Rough figures, taken from calculations and perturbed at random

Within approximate HSE06, a vacancy of O next to a vacancy of O in θ-Al2O3 (space group C2/m) is found to have an E_bind for (V_O-V_O)⁻¹ from V_O⁻¹ + V_O⁰ (isolated defects minus complex) of 0.04 eV.
A pair made of a Nb substitutional on Hf and a Mg substitutional on Hf in monoclinic HfO₂ (space group P2₁/c) was studied in approximate HSE06, where its E_bind for (Mg_Hf-Nb_Hf)⁻³ from Mg_Hf⁻² + Nb_Hf⁻¹ (isolated defects minus complex) equals -0.43 eV.